# Neural-network predictions for known or invented materials

ML-r²SCAN run on BaCa(BO₃)Br (Cm) finished: electronic contribution to the dielectric constant = 3.00
ML-HSE06 run on Sr₁₁Sc₄S₄O₁₃ (I4) finished: electronic contribution to the dielectric constant = 3.87
ML-HSE06 run on LaAlTeO6 (P-31c) finished: electronic contribution to the dielectric constant = 3.36
ML-r²SCAN+rVV10 and HSE06 run on Cs₂CdCu₂Ge₃Se₉ (P1) finished: electronic contribution to the dielectric constant = 5.75
ML-r²SCAN+U and HSE06 run on Na₂Cu₃O₄ (C2/m) finished: electronic contribution to the dielectric constant = 4.27
ML-r²SCANh run on SrLa(C2)2 (C2/m) finished: electronic contribution to the dielectric constant = 5.18
ML-r²SCAN run on LaWSbO₆ (P3) finished: electronic contribution to the dielectric constant = 4.41
ML-HSE06 run on RbZnCl3 (P63/mmc) finished: electronic contribution to the dielectric constant = 2.86
ML-r²SCAN run on C₁₄H₁₀O₅ (C2/c) finished: electronic contribution to the dielectric constant = 3.08
ML-r²SCAN run on CaMg₅Ta₂O₂N₆ (Pm) finished: electronic contribution to the dielectric constant = 6.17
ML-HSE06, on the structure from r²SCAN+U run on AlMn₂O₄ (I4₁/amd) finished: electronic contribution to the dielectric constant = 4.20
ML-r²SCAN run on Zn₃TeSe₂O₄ (P2₁/c) finished: r2SCAN-calculated ε_inf = 5.29
ML-r²SCAN and r²SCAN+rVV10 run on RbCuS4 (P212121) finished: electronic contribution to the dielectric constant = 5.08
ML-HSE06 run on KLaGe (Pnma) finished: electronic contribution to the dielectric constant = 12.1
ML-HSE06 run on HgZn₃O(AsO₄)₂ (C2/m) finished: electronic contribution to the dielectric constant = 3.46
ML-HSE06 run on Rb₃Ca₄Tl₃Ru₂F₃₄ (P-1) finished: electronic contribution to the dielectric constant = 2.50
ML-HSE06 run on In₁₀Ni₃SnGeS₁₉ (R3) finished: electronic contribution to the dielectric constant = 8.5
ML-r²SCAN run on K4NaLiP18 (P-1) finished: electronic contribution to the dielectric constant = 4.86
ML-HSE06, on the structure from r²SCAN run on NdY₃Mo₄O₁₄ (R-3m) finished: electronic contribution to the dielectric constant = 5.58
ML-r²SCAN+U and HSE06 run on Co₃U₂O₈ (Pnnm) finished: electronic contribution to the dielectric constant = 4.57
ML-HSE06 run on Ba₂SnO₂S₂ (I4/mmm) finished: electronic contribution to the dielectric constant = 4.92
ML-HSE06, on the structure from r²SCAN+U run on Lu₂UTaO₇ (Fd-3m) finished: electronic contribution to the dielectric constant = 4.83
ML-r²SCAN+U and HSE06 run on Cr₃FeW₃OF₁₉ (R-3) finished: electronic contribution to the dielectric constant = 2.83
ML-r²SCANh run on CaAg₂SiS₄ (P-6c2) finished: electronic contribution to the dielectric constant = 5.36